Estimated by a model fitted to DFT

According to ML-estimated HSE06, the Ge_Si-Cl_i pair in diamond cubic Si has a complex binding energy with E_F at the conduction band's bottom of -0.05 eV.
At the estimated HSE06 level, Ga occupying one Zr site with substitutional Fe on the Zr site as its nearest neighbour in HfZrO4 (space group Pc) (an ordered alloy) shows a binding energy (positive if they attract) (Fe_Zr(+1) + Ga_Zr(+1) → Fe_Zr–Ga_Zr(+2)) of 0.23 eV.
At the estimated HSE06 level, B on Ge's site next to interstitial Cr in zinc-blende SiGe (space group F-43m) (an ordered alloy) shows a binding energy with pair and constituents neutral of 1.34 eV.
According to ML-estimated HSE06 hybrid DFT, Te at the O position adjacent to a vanadium interstitial defect in ZnO has a pairing energy ((Te_O-vanadium_i) (q = +1) formed from Te_O (q = 0) + vanadium_i (q = +1), positive means attraction) of 0.28 eV.
According to estimated HSE06, a complex of substitutional Ga on the Mo sublattice and substitutional W on the Mo sublattice in 2H-MoS2 (space group P63/mmc) has a binding energy (attraction positive) for Ga_Mo(-2) + W_Mo(0) → Ga_Mo–W_Mo(-2) of -0.1 eV.
At the surrogate HSE06 level, substitutional Sr on the Al site adjacent to substitutional Li on the Al site in rhombohedral LaAlO3 shows a binding energy when E_F lies at the conduction band's bottom of -0.17 eV.
According to ML-predicted HSE06, the 1NN complex of one Fe atom in place of a host Al atom with Y occupying one Al site in α-Al2O3 has a neutral complex dissociation energy of 0.17 eV.
According to ML-predicted HSE06, a complex of a single Cu interstitial and an interstitial Co atom at nearest-neighbour separation in hafnon, HfSiO4 has a complex binding energy for total charge -3 of 0.8 eV.